Machine-learning estimates, not calculations

| crystal | method | remark | ideal work of separation [J/m^2] |
|---|---|---|---|
| P63/mmc Be(0001) on R-3c Ga2O3(0001) | ML-predicted r²SCAN+rVV10 | this method failed a lab check: work of separation | 1.24 |
| P-4m2 InGaP2(100) [zincblende (110)]/P212121 rubidium pentasulfide (001) | ML-predicted r²SCAN+rVV10 | - | 0.33 |
| I4/mcm ditantalum boride (101)/Pnma yttrium scandate (001) | ML-predicted r²SCAN+rVV10 | this method failed a lab check: work of separation | 2.48 |
| Pm-3m niobium monoxide (100)/P-31m barium antimonate (11-20) | ML-predicted r²SCAN+rVV10 | this method failed a lab check: work of separation | 3.48 |
| Li(110) on Nb2C(01−11) (anti-CdI2 structure) | ML-predicted r²SCAN+rVV10 | this method has passed no lab check, and failed one on pairs that react | 1.98 |
| Pm-3m Ba3SnO(110)/I-42m Cu2CdGeTe4(110) | ML-predicted r²SCAN+rVV10 | this method failed a lab check: work of separation | 1.36 |
| I4/mmm MoSi2(001) on Fm-3m ErSb(100) | ML-predicted r²SCAN+rVV10 | - | 1.59 |
| P213 PdGa(100)/Pm-3m Ca3PN(100) | ML-predicted r²SCAN+rVV10 | this method failed a lab check: work of separation | 1.63 |
| Im-3m molybdenum(111)/Cmcm La3TaO7(110) | ML-predicted r²SCAN+rVV10 | this method failed a lab check: work of separation | 1.85 |
| Pm-3n trivanadium silicide (110)/P3221 silica(01-11) | ML-predicted r²SCAN+rVV10 | this method failed a lab check: work of separation | 2.8 |
| Fm-3m titanium carbide (100)/Fm-3m palladium(100) | ML-predicted r²SCAN+rVV10 | - | 3.11 |
| Cmcm YGe(111)/P6/mmm LaCu2(10-11) | ML-predicted r²SCAN+rVV10 | - | 1.83 |
| P63/mmc ZrNi3(10-10)/Cmcm scandium monogermanide (111) | ML-predicted r²SCAN+rVV10 | - | 3.27 |
| P4/mmm MnGa(001)/P4/nmm strontium hydride chloride (001) | ML-predicted r²SCAN+rVV10 | this method failed a lab check: work of separation | 0.35 |
| P6/mmm scandium diboride (0001)/P-62m SrP(10-10) | ML-predicted r²SCAN+rVV10 | this method failed a lab check: work of separation | 2.48 |
| palladium(111) on a γ-LiAlO2-structured lithium aluminate (100) substrate | ML-predicted r²SCAN+rVV10 | this method failed a lab check: a work of adhesion's change between two substrates | 0.73 |